Estimates, from a fitted model

Columns: ML-estimated melting point [K]; ML-estimated volume per atom [Å³]; ML-estimated compression modulus [GPa]
TaSeCl<sub>9</sub>, 420, 27.7, 10
Sr<sub>2</sub>SeO<sub>5</sub>, 1600, 15.03, 69
AlNb<sub>3</sub>Sb<sub>6</sub>, 1400, 22.3, 110
FGe<sub>2</sub>, 660, 18.99, 36
SrGd, 1200, 43.0, 19
Nd<sub>26</sub>In<sub>9</sub>Fe<sub>8</sub>, 1000, 27.8, 51
Ta<sub>5</sub>Li<sub>4</sub> (I4/m, no. 87), 1400, 17.60, 80
Nd<sub>2</sub>TlNi<sub>2</sub>Rh<sub>2</sub>, 1300, 18.63, 100
CuAl<sub>0.6</sub>Cr<sub>0.4</sub>O<sub>2</sub>, 1900, 10.53, 170
YHg5, 840, 22.9, 63
Pr<sub>26</sub>Ga<sub>9</sub>Ru<sub>8</sub>, 1000, 26.6, 57
EuCdSnS<sub>4</sub>, 1300, 25.2, 44
AgReS4, 1000, 19.81, 41
LuBiI<sub>6</sub>, 890, 42.2, 12
C2/m Sr2Cu2GeS5, 1300, 21.2, 56
TaSi, 2400, 15.13, 220
ZrCu2, 1300, 15.29, 120
CrPRh, 1700, 13.19, 180
Fm-3m Ti3Tl, 1600, 18.14, 110
SrAs<sub>2</sub>F<sub>8</sub>, 570, 15.49, 25
Y<sub>26</sub>Mn<sub>8</sub>In<sub>9</sub>, 1400, 26.8, 60
SrSn<sub>3</sub>, 940, 28.2, 40
Y<sub>2</sub>Co (I4/mcm, no. 140), 1000, 24.2, 51
Cs<sub>2</sub>As<sub>3</sub>, 890, 39.1, 14
YV<sub>2</sub> (Fd-3m, no. 227), 1500, 19.15, 90
Co<sub>2</sub>Si<sub>0.8</sub>Zr<sub>0.2</sub>O<sub>4</sub>, 1700, 10.79, 150
CdTeReO<sub>6</sub>, 970, 14.19, 57
Bi2NCl3, 680, 23.9, 33
Fe<sub>5</sub>BiB<sub>6</sub>O<sub>18</sub>, 1400, 9.88, 160
Tl<sub>9</sub>SbO<sub>6</sub>, 770, 22.1, 25
Sr<sub>2</sub>Mg(GaO<sub>3</sub>)<sub>2</sub> (C2/m, no. 12), 1800, 13.21, 110
GdS2, 1800, 20.7, 90